Estimates, from a fitted model

# ML-estimated transverse sound velocity [m/s]; ML-estimated shear modulus μ [GPa]; ML-estimated enthalpy of formation [eV/atom]; ML-estimated Debye θ [K]; ML-estimated Young's modulus [GPa]
Ce₀.₀₁Nd₀.₉₉ is 1600, 15.6, -0.04, 160, 40
FeOPY is 3400, 63, -2.13, 418, 160
TiGaP is 3600, 71, -0.85, 444, 180
BaIr₄Mn₈ is 2500, 67, -0.26, 293, 170
Mo₂Tb is 2100, 44.4, 0.01, 259, 120
CaEu₂Nd₂Sb₄ is 2100, 28.8, -1.29, 202, 69
Ag₄HgP₂ is 1500, 19.7, -0.01, 170, 55
GeRh₃ is 2700, 83, -0.36, 343, 230
Ba0.42Ni4Sb10.55Sn1.45 is 2400, 43.2, -0.24, 254, 110
GaNaSe₂ is 1800, 14.1, -1.02, 207, 37
cubic LuNi₀.₉Co₀.₁Sb [F4̄3m, no. 216] is 2600, 62, -0.89, 312, 150
Gd₀.₀₃Tm₀.₉₇ is 1800, 29.5, -0.08, 194, 71
Pt0.97N0.03 is 1700, 61, 0.07, 227, 160
Bi₂Mn₃ is 1500, 19.9, -0.03, 166, 51
CoGd₂ is 1400, 15.7, -0.15, 169, 41
Ru₀.₉₇Mn₀.₀₃ is 3900, 184, 0.01, 535, 460